None of the values below was calculated or measured; each is a machine-learned estimate of what the named method would yield. Some random noise has been added.

Surrogate hybrid DFT (HSE06) predicts the overall cluster binding energy (all species neutral, positive when more stable than the fully separated parts) for the Sn2BiV complex in diamond-cubic Ge (Fd-3m) to be 2.5 eV.
If surrogate hybrid DFT (HSE06) is used for a vacant site bordered by four B in substitutional positions in diamond cubic Si (Fd-3m) with the Ni interstitial attached (remark: all defects neutral), the resulting interstitial trapping energy is 0.84 eV.
Evaluating the pair binding energy for neutral defects (> 0 is attractive) for a tantalum–antimony defect pair (Ta_i–Sb_Si) in zinc-blende SiGe (F-43m, an ordered alloy) with surrogate hybrid DFT (HSE06) gives about 0.11 eV.
The trapping energy (energy released when the neutral cluster binds one more neutral interstitial) that surrogate hybrid DFT (HSE06) assigns to the defect in Si-I made by adding a single Ti interstitial to a cluster of two Te substituted next to a vacancy is 1.8 eV.
The short answer is that the surrogate hybrid DFT (HSE06) interstitial trapping energy for one vanadium atom in an interstitial position added to a vacancy with three Te on neighbouring lattice sites in α-germanium (remark: all defects neutral) is about 1.6 eV.
What does surrogate hybrid DFT (HSE06) give for the pairing energy (neutral defects, positive = bound) of a complex of a Hf-for-Si substitution and a Sc-for-Si substitution (Hf_Si–Sc_Si) in zinc-blende SiGe (F-43m, modeled as an ordered alloy)? 0.6 eV.
